Rough figures, taken from calculations and perturbed at random

monoclinic HfO2 (P21/c), Sr on Hf's site next to Y on Hf's site | approximate HSE06 (remark: the host may rearrange around Sr_Hf–Y_Hf(0); the host may rearrange around Sr_Hf(0)) | pairing energy for neutral defects (energy released on pairing): 0.73 eV